ML estimates:

We ran ML-DFT (r2SCAN) on the $\mathrm{Vac_{Ag}}^{0}$ defect in Ag$_{2}$MgSnTe$_{4}$ (space group I-4) (at the Ag-rich extreme) and found that its defect formation energy is 0.60 eV.
We ran ML-r2SCAN+rVV10 on the $\mathrm{Va_{Cu}}^{0}$ defect in Cu$_{3}$VTe$_{4}$ (copper vanadium telluride) (space group P-43m) (at the Cu-rich extreme) and found that its defect formation energy is 0.79 eV.